Surrogate-model predictions

wurtzite AlN (P63mc), complex of Fe substituting for Al and Mn on the Al sublattice at nearest-neighbour separation by ML-estimated HSE06 → fixed-charge binding energy for Fe_Al(0) + Mn_Al(-1) → Fe_Al–Mn_Al(-1) 0.29 eV
theta-Al2O3 (C2/m), nearest-neighbour pair of a single Hf atom replacing Al and an interstitial Cl atom by ML-estimated HSE06 (remark: shallow levels aren't counted) → -1/-2 charge-state transition energy above the VBM 6.13 eV
zinc-blende CdTe (F-43m), I occupying one Te site in the first coordination shell of B on the Cd sublattice by surrogate HSE06 → binding energy, neutral complex from neutral partners -0.07 eV
In0.5Ga0.5As, with In and Ga in alternate (001) planes (the real alloy is mostly random), substitutional tantalum on the indium sublattice paired with a beryllium atom at an interstitial site by ML-estimated HSE06 → association energy for Ta_In(0) + Be_i(+2) → Ta_In–Be_i(+2) 0.32 eV
CaF2, Ga(i), q = +3, fluorite-type by surrogate HSE06 → migration energy 1.86 eV
quartz-type GeO2, Ta_Ge substitution next to yttrium in place of one germanium atom by ML-HSE06 → fixed-charge binding energy for Ta_Ge(+1) + Y_Ge(+1) → Ta_Ge–Y_Ge(+2) 0.16 eV
zinc-blende GaAs (F-43m), vacancy on the Ga sublattice and substitutional Cl on the As site side by side by ML-estimated HSE06 (remark: shallow levels aren't counted) → (0/-1) level measured from the valence band maximum 0.26 eV
hexagonal La2O3, substitutional Ga on the O site and the Hf_La substitutional defect side by side by estimated HSE06 (remark: shallow levels aren't counted) → E(+4/+2) − E_VBM 2.63 eV